{"compound": "intermetallic In8CuZn2", "space_group": "C2/m", "method": "ML-r²SCAN", "R at λ = 550 nm [%]": 86}
{"compound": "Hf2TiCrNi2Au2", "space_group": "Imm2", "method": "ML-r²SCAN", "R at λ = 550 nm [%]": 52}